# ML estimates for known or invented materials

ML-HSE06 gives F substituting for S (F_{S}) in BiIrS (P213) (remark: further charges may be stable) a transition level ε(+1/0) measured from the VBM of 1.21 eV.